Surrogate-model predictions

A C atom occupying a N lattice site next to an Ag atom occupying an Al lattice site in AlN was studied in ML-predicted hybrid DFT (HSE06) (remark: shallow levels aren't counted), where its transition level above valence band (+4/+3) equals 0.64 eV.
Mn on Ga's site next to Sb on Ga's site in wurtzite GaN (P63mc) was studied in surrogate hybrid DFT (HSE06) (remark: shallow levels aren't counted), where its transition level above valence band (+3/+2) equals 0.05 eV.
Within ML-estimated hybrid DFT (HSE06), a substitutional Si atom next to a substitutional Au atom in cubic C (#227) (remark: shallow levels aren't counted) is found to have a transition level above valence band (+1/0) of 1.04 eV.
N on O's site next to Nb on Mg's site in MgO (Fm-3m) was studied in ML-estimated hybrid DFT (HSE06) (remark: shallow levels aren't counted), where its transition level above valence band (0/-1) equals 6.02 eV.
Within ML-hybrid DFT (HSE06), a Ga atom occupying a P lattice site next to a B atom occupying an In lattice site in InP (remark: shallow levels aren't counted) is found to have a transition level above valence band (+1/0) of 0.61 eV.
Within ML-hybrid DFT (HSE06), a vacancy of O next to interstitial Ni in monoclinic HfO2 (P21/c) (remark: shallow levels aren't counted) is found to have a transition level above valence band (+3/+2) of 2.22 eV.
A La atom occupying a Ga lattice site next to a K atom occupying a Ga lattice site in beta-Ga₂O₃ was studied in estimated hybrid DFT (HSE06) (remark: shallow levels aren't counted), where its transition level above valence band (0/-1) equals 1.57 eV.
Within surrogate hybrid DFT (HSE06), an O atom occupying an As lattice site next to a Na atom occupying a Ga lattice site in GaAs (remark: shallow levels aren't counted) is found to have a transition level above valence band (0/-1) of 0.08 eV.
Within ML-estimated hybrid DFT (HSE06), a Na atom occupying a Zr lattice site next to a C atom occupying an O lattice site in monoclinic ZrO₂ (#14) (remark: shallow levels aren't counted) is found to have a transition level above valence band (-2/-3) of 3.88 eV.
Within surrogate hybrid DFT (HSE06), Ca on Si's site next to interstitial H in beta-Si3N4 (P63/m) (remark: shallow levels aren't counted) is found to have a transition level above valence band (0/-1) of 1.12 eV.
Within estimated hybrid DFT (HSE06), a Mg atom occupying an In lattice site next to a B atom occupying a Ga lattice site in monoclinic InGaZnO₄ (#10) (ordered alloy structure) (remark: shallow levels aren't counted) is found to have a transition level above valence band (+1/0) of 0.27 eV.
Within surrogate hybrid DFT (HSE06), the Fe interstitial next to a substitutional Zn atom in Ge (remark: shallow levels aren't counted) is found to have a transition level above valence band (0/-1) of 0.21 eV.
Within ML-hybrid DFT (HSE06), the H interstitial next to an Y atom occupying a Si lattice site in quartz (SiO₂) (#154) (remark: shallow levels aren't counted) is found to have a transition level above valence band (0/-2) of 6.5 eV.
Within ML-estimated hybrid DFT (HSE06), Be on B's site next to interstitial Cr in cubic BAs (F-43m) (remark: shallow levels aren't counted) is found to have a transition level above valence band (+1/0) of 0.07 eV.
Within estimated hybrid DFT (HSE06), the Mn interstitial next to an Al atom occupying a Ti lattice site in rutile (TiO₂) (remark: shallow levels aren't counted) is found to have a transition level above valence band (+1/0) of 2.47 eV.
A P atom occupying a Mo lattice site next to an As atom occupying a Mo lattice site in molybdenite (MoS₂) (#194) was studied in surrogate hybrid DFT (HSE06) (remark: shallow levels aren't counted), where its transition level above valence band (-1/-2) equals 0.76 eV.